Output of a DFT surrogate for known or invented materials

| compound | symmetry | theory | remark | result |
|---|---|---|---|---|
| RuCdCl6 | C2 | ML-r2SCAN+U+rVV10 | - | largest atomic magnetic moment 1.35 Bohr magnetons |
| MnSr2O4 | P42/mbc | ML-r²SCAN | - | cell volume per atom 13.0 Å3/atom |
| ordered PtSn0.5Ge0.5 | Pmmn | ML-r²SCAN | - | lowest plasmon frequency 16.3 eV |
| Ni2NbO7As | Cm | ML-r2SCAN+U | - | constant-volume specific heat capacity at 298 K 0.510 J/(g K) |
| Sn3Li4S8 | R-3m | ML-r²SCAN | - | estimated Eg^dir 1.45 eV |
| CuAl (001)/Sb2Te3 (0001) interface | - | ML-r2SCAN+rVV10 with HSE06 band edges | this method failed a lab check | hole Schottky barrier 0.38 eV |
| P4/mmm BaNb7O9(001) on I41/amd HfSiO4(110), fit 2 | - | ML-r2SCAN+rVV10 with HSE06 band edges | this method failed a lab check | hole Schottky barrier 5.55 eV |
| In3Cu2Ca | Cmcm | ML-r²SCAN | - | interband imaginary permittivity ε″ at 0.75 eV 31.9 |
| Bi2SnS4 | R-3m | ML-r2SCAN with spin–orbit coupling | - | SOC-corrected r2SCAN band gap 0.27 eV |
| Mo2S5 | Cm | ML-r2SCAN+rVV10 | - | ΔE to next CB (same spin) 0.07 eV |
| Ba3MgAs4Pb4 | I4/mmm | ML-r2SCAN+rVV10 | - | C11 76 GPa |
| SrCaAlTaO6 | R3 | ML-r²SCAN | - | total magnetic moment per atom 0.000 μ_B/atom |
| ZnCu4Er | F-43m | ML-r²SCAN | - | visible light transmittance of a 10 nm film 19.5 % |
| YLaO2Br2 | P4mm | ML-r2SCAN shifted to the HSE06 gap with spin–orbit coupling | - | RI (long-wavelength limit) 2.01 |
| ZnAu3Al4 | Immm | ML-r²SCAN | - | visible light transmittance of a 10 nm film 30.4 % |
| NpKCs2O5 | Immm | ML-r²SCAN | - | C66 20.0 GPa |